ML-RPBE gives the (0001) surface of NaAl2Te4 [R-3m] an adsorption energy of atomic hydrogen at the GGA-RPBE level of 0.65 eV.
ML-r2SCAN+rVV10 with HSE06 band edges gives orthorhombic RuAs2(010) with a cubic GaN(110) overlayer a barrier height for holes going from the film to the substrate of -1.15 eV.
ML-r2SCAN meta-GGA predicts that the (100) surface of Gd3Pd2Zn9 [Immm] has a work function Φ of 3.90 eV.
ML-r2SCAN meta-GGA gives orthorhombic Ti6Ca3Si3C2 [Immm] a ΔHf of -0.57 eV/atom.
ML-HSE06 with spin–orbit coupling predicts that Al0.75Ga0.25As0.875P0.125/GaAs0.75Sb0.25 on InP(001) (remark: this method failed a lab check) has a barrier height for holes going from the first layer to the second layer of -0.60 eV.
ML-r2SCAN meta-GGA gives the (211) surface of SrBeO3 [Pm-3m] a work function Φ of 5.27 eV.
ML-HSE06 hybrid DFT gives tetragonal Mn4LiK11O16 [I-42m] an optical dielectric constant of 2.75.
ML-r2SCAN+rVV10 predicts that HgBr [P63/mmc] (temperature: 300) has an average lattice thermal conductivity κL at 300 K without isotope scattering (Boltzmann transport equation, r2SCAN) of 0.48 W/(m·K).
ML-r2SCAN meta-GGA predicts that amorphous Ni49Co35B16 (remark: a learned potential made the glass) has a material density of 8.52 g cm⁻³.
ML-HSE06 hybrid DFT predicts that As vacancy in BeHgSn2As4 [I-4] (remark: further charges may be stable) has a (0/+1) charge transition level above the VBM of 0.16 eV.
ML-r2SCAN meta-GGA predicts that LiBrO3 [Pnma] has an ε∞ (r2SCAN) of 3.12.
ML-r2SCAN+rVV10 predicts that rhombohedral Mn3PbI8 [R-3m] has an estimated band-gap energy of 2.34 eV.